A fitted model's guesses for real and hypothetical materials (not calculations)

We ran ML-DFT (r2SCAN) on LaMg8Ni4 (I4/mmm) and found that its vt is 2.64 km/s.
When a cubic ErSb(100)/cubic ZrIr₃(100) stack is calculated with ML-r2SCAN+rVV10, the contact potential difference Φ(ErSb) − Φ(ZrIr₃) is -1.00 eV.
We ran ML-DFT (r2SCAN) on monoclinic Cd₂Fe₂Co₂AsP₃ (C2, monoclinic) and found that its average sound velocity is 2.93 km/s.
We ran ML-r2SCAN and r2SCAN+rVV10 on As2OS2 (P-1) and found that its high-frequency polarizability α∞ is 15.1 Å³ per formula unit.
We ran ML-r2SCAN+U+rVV10 on triclinic PdTi₁₆V₇O₄₀ (P-1, triclinic) and found that its energy by which FM order is favored over the best competing order is -5 meV per magnetic atom.
We ran ML-r2SCAN+rVV10 with HSE06 band edges on P63/mmc Sc2O2S(0001) on P63/mmc MoSe2(0001) and found that its conduction band step from MoSe₂ to Sc₂O₂S is 1.25 eV.
We ran ML-DFT (r2SCAN) on hexagonal Sr₃AuAl₃Ge₂ (P-62m, hexagonal) and found that its DOS at the Fermi level is 0.163 per eV per atom.
When orthorhombic CsYZnSe₃ (Cmcm, orthorhombic) is calculated with ML-r2SCAN+rVV10 and r2SCAN, the E_bind of the hole polaron is 53 meV.
We ran ML-DFT (r2SCAN) on tetragonal Ca₂CoIr₃As₄ (P-4m2, tetragonal) and found that its density of states at the Fermi level is 0.412 per eV per atom.
We ran ML-DFT (r2SCAN) on tetragonal Sc₄Fe₅Pt₄Au₂ (P-4m2, tetragonal) and found that its solar-weighted absorptance of an optically thick sample is 40.8 %.
We ran ML-DFT (r2SCAN) on orthorhombic YLa₆In₅ (Immm, orthorhombic) and found that its volumetric mass density is 6.62 g cm⁻³.
We ran ML-DFT (r2SCAN) on orthorhombic Ba₆Y₁₀ThAl₂Ag₂ (Pmn2₁, orthorhombic) and found that its RMS Fermi velocity is 1.73 ×10⁵ m/s.
We ran ML-r2SCAN and HSE06 on GdCoO3 (R-3c) and found that its high-frequency polarizability α∞ is 7.7 Å³ per formula unit.
We ran ML-DFT (r2SCAN) on tetragonal Ca₂NiPt₃Al₄ (P-4m2, tetragonal) and found that its density of states at the Fermi level is 0.482 per eV per atom.
We ran ML-DFT (r2SCAN) on monoclinic CaNi₂Sn₂ (C2/m, monoclinic) and found that its optical dielectric constant (real part, 633 nm) is -3.7.
When Na6Ti10Ni3O10 (C2/m) is calculated with ML-DFT (r2SCAN), the reflectance at 550 nm is 36.7 %.
We ran ML-r2SCAN shifted to the HSE06 gap on rhombohedral GeW₃(AsO₄)₆ (R3, rhombohedral) and found that its nc(589 nm) is 1.97.
When monoclinic Sr₂CaAl₂As₄ (P2₁, monoclinic) (at 300 K) is calculated with ML-DFT (r2SCAN), the 50% thermal conductivity accumulation frequency is 47.0 cm⁻¹.
When a N dopant on an O site (N(O)) in monoclinic Sn(TeO₃)₂ (P2₁/c, monoclinic) is calculated with ML-DD-RSH-CAM (remark: further charges may be stable), the (0/1-) acceptor level below the conduction band is 3.34 eV.
We ran ML-r2SCAN and HSE06 on hexagonal Sm₃MnAlS₇ (P6₃, hexagonal) and found that its elastic constant C33 is 89 GPa.
When rhombohedral La₈Ge₃PTe₄ (R-3m, rhombohedral) is calculated with ML-r2SCAN+rVV10, the volume-normalized absorption cross section of a small nanosphere in water (400–700 nm) is 11.3 μm²/μm³.
We ran ML-DFT (r2SCAN) on tetragonal Zr₂Si₅Ni₁₄Ir₄Ru (P4/mmm, tetragonal) and found that its net magnetization is 0.059 T.
When tetragonal AgRh₂SnP (I4mm, tetragonal) is calculated with ML-DFT (r2SCAN), the product of resistivity and electron mean free path along the most favourable axis is 21.7 ×10⁻¹⁶ Ω m².
When Nb5VN6 (C2/m) is calculated with ML-DFT (r2SCAN), the imaginary part of the dielectric constant due to interband transitions at 1.25 eV is 44.8.
When monoclinic C₁₄H₁₀ClN₃Mn (C2/c, monoclinic) is calculated with ML-r2SCAN+rVV10 shifted to the HSE06 gap, the n(0) is 1.81.
We ran ML-DFT (r2SCAN) on monoclinic IrPTe (Cm, monoclinic) and found that its CB1–CB2 separation within the CBM spin channel is 0.28 eV.
When orthorhombic Sr₆Zn₂B₆Au₂O₁₉ (Immm, orthorhombic) is calculated with ML-DFT (r2SCAN), the elastic constant C44 is 31.3 GPa.
We ran ML-DFT (r2SCAN) on trigonal NaSrLiF₆ (P312, trigonal) and found that its cohesive energy is 3.84 eV per atom.
When orthorhombic Pd₂RhIr (Cmcm, orthorhombic) is calculated with ML-DFT (r2SCAN), the −ε1/ε2 at 633 nm is 0.96.
We ran ML-DFT (r2SCAN) on hexagonal ScRu₂ (P6₃/mmc, hexagonal) and found that its reflectance at 650 nm is 66.7 %.
We ran ML-DFT (r2SCAN) on hexagonal ErW₂ (P6₃/mmc, hexagonal) and found that its product of resistivity and electron mean free path along the most favourable axis is 10.1 ×10⁻¹⁶ Ω m².
We ran ML-r2SCAN+rVV10 on amorphous Hf68W32 oxide (remark: a learned potential made the glass) and found that its average coordination number of the cations is 5.92.